Estimates for ideal, clean interfaces

According to surrogate r2SCAN+rVV10, YAg(100) on a wurtzite CuI(11-20) substrate (remark: this method failed a lab check: work of separation) has an ideal work of separation (W_sep) of 1.82 J m⁻². At the surrogate r2SCAN+rVV10 level, P-3m1 CaZn2As2(0001) on P-3m1 CaZn2P2(0001) shows an ideal work of separation (W_sep) of 1.46 J m⁻².